GaAlTe2 (R3m) was studied in ML-r2SCAN+rVV10, where its mean electron effective mass equals 0.36 m_e.